* Na4Si23 [P321]: ML-r2SCAN longitudinal elastic wave velocity (vl) 7.9 km s⁻¹
* SrNd2Te4 [P2/m]: ML-r2SCAN+rVV10 longitudinal elastic wave velocity (vl) 3.3 km s⁻¹
* Na2CoF5 [Pbam]: ML-r2SCAN+U+rVV10 longitudinal elastic wave velocity (vl) 5.1 km s⁻¹
* Ga2InN [P21/m]: ML-r2SCAN longitudinal elastic wave velocity (vl) 4.0 km s⁻¹
* Ta6NbSi2 [C2/m]: ML-r2SCAN longitudinal elastic wave velocity (vl) 5.0 km s⁻¹
* Sc4SnN2Se [P-6m2]: ML-r2SCAN longitudinal elastic wave velocity (vl) 6.7 km s⁻¹
* Y3RuGe2 [Pnma]: ML-r2SCAN longitudinal elastic wave velocity (vl) 4.7 km s⁻¹
* Y2Rh4Zn2B [I4/mmm]: ML-r2SCAN longitudinal elastic wave velocity (vl) 5.0 km s⁻¹
* Sc2GeS [P6_3/mmc]: ML-r2SCAN longitudinal elastic wave velocity (vl) 6.3 km s⁻¹
* Al3WCr4 [P4/mmm]: ML-r2SCAN longitudinal elastic wave velocity (vl) 6.1 km s⁻¹
* Tb3Au3In8 [Immm]: ML-r2SCAN longitudinal elastic wave velocity (vl) 3.3 km s⁻¹
* Mg7Ga4 [P-6m2]: ML-r2SCAN longitudinal elastic wave velocity (vl) 5.2 km s⁻¹
* Na3Mg6In3Se10S2 [Cm]: ML-r2SCAN+rVV10 longitudinal elastic wave velocity (vl) 3.8 km s⁻¹
* Ca4NbAu2 [Cmcm]: ML-r2SCAN longitudinal elastic wave velocity (vl) 3.5 km s⁻¹
* ThPt5As [P4/mmm]: ML-r2SCAN longitudinal elastic wave velocity (vl) 3.7 km s⁻¹
* TlCuUS3 [Cmcm]: ML-r2SCAN longitudinal elastic wave velocity (vl) 3.1 km s⁻¹
* Ba2NbSe3N [Immm]: ML-r2SCAN longitudinal elastic wave velocity (vl) 4.3 km s⁻¹
* TiCr7Ga14Cu3Pd42 [P1]: ML-r2SCAN longitudinal elastic wave velocity (vl) 4.8 km s⁻¹
* YbAu3In7 [R-3c]: ML-r2SCAN longitudinal elastic wave velocity (vl) 3.2 km s⁻¹
* Bi2NCl3 [C2/m]: ML-r2SCAN longitudinal elastic wave velocity (vl) 2.6 km s⁻¹
* CoSi(CO3)2 [R-3]: ML-r2SCAN+U longitudinal elastic wave velocity (vl) 8.3 km s⁻¹
* CaTmV2AgAu6 [I4/mmm]: ML-r2SCAN longitudinal elastic wave velocity (vl) 3.5 km s⁻¹
* SrAg2Ga3 [P6/mmm]: ML-r2SCAN longitudinal elastic wave velocity (vl) 4.1 km s⁻¹
* CeAl3 [P6_3/mmc]: ML-r2SCAN longitudinal elastic wave velocity (vl) 5.4 km s⁻¹
* Cu5Nb [Cmmm]: ML-r2SCAN longitudinal elastic wave velocity (vl) 5.1 km s⁻¹
* BaAg2MgV2O8 [P-3]: ML-r2SCAN longitudinal elastic wave velocity (vl) 5.1 km s⁻¹
* YPt3Ge [P4/nmm]: ML-r2SCAN longitudinal elastic wave velocity (vl) 4.3 km s⁻¹
* Na2LiNp3S6 [C2/m]: ML-r2SCAN longitudinal elastic wave velocity (vl) 4.0 km s⁻¹
* Ni4CdSb12 [Im-3]: ML-r2SCAN longitudinal elastic wave velocity (vl) 4.1 km s⁻¹
* RhGe5B4 [R-3m]: ML-r2SCAN longitudinal elastic wave velocity (vl) 6.5 km s⁻¹
* HfS [Pnma]: ML-r2SCAN longitudinal elastic wave velocity (vl) 5.0 km s⁻¹
* Ti5In2N4 [Cmce]: ML-r2SCAN longitudinal elastic wave velocity (vl) 7.0 km s⁻¹